# Values estimated by a neural network for known or invented materials (not first-principles results)

intermetallic Mn2CoGa3 [P4/mmm] by ML-r2SCAN => AU 1.15